Rough figures, taken from calculations and perturbed at random

[approximate HSE06] wurtzite GaN, substitutional Cd on the Ga sublattice next to a H_i interstitial: binding energy at E_F = the valence band's top = 0.6 eV
[approximate HSE06] polar orthorhombic HfO2, Mg_Hf-Y_Hf complex: binding energy (positive if they attract) (Mg_Hf(-2) + Y_Hf(-1) → Mg_Hf–Y_Hf(-3)) = -0.32 eV
[approximate HSE06] wurtzite AlN, first-neighbour pair formed by substitutional Zr on the Al site and Be on the Al sublattice: binding energy for E_F pinned at mid-gap = 0.29 eV
[approximate HSE06] tetragonal SrTiO3 in I4/mcm, complex of F substituting for O and a V_Sr vacancy (remark: sensitive to the host's soft mode; the perfect host can distort, which the reference lacks): binding energy (positive if they attract) (F_O(+1) + v_Sr(-2) → F_O–v_Sr(-1)) = 0.28 eV
[approximate HSE06] diamond cubic Si in Fd-3m, first-neighbour pair formed by the F interstitial and the C-on-Si substitution: defect-pair binding energy for C_Si(0) + F_i(-1) → C_Si–F_i(-1) = 0.5 eV
[approximate HSE06] 4H-silicon carbide, complex of interstitial fluorine and a substitutional vanadium impurity at the silicon site: complex binding energy for vanadium_Si⁻ + Fᵢ⁻ → (vanadium_Si-Fᵢ)²⁻ (isolated defects minus complex) = 0.6 eV
[approximate HSE06] β-Ga2O3, Mg on Ga's site next to a vacancy of O: complex binding energy, Mg_Ga(-1) + v_O(+2) → Mg_Ga–v_O(+1) = 0.89 eV
[approximate HSE06] alpha-Al2O3, 1NN complex of the O monovacancy with N at a site normally held by O: binding energy of the pair in charge state +4 = -0.25 eV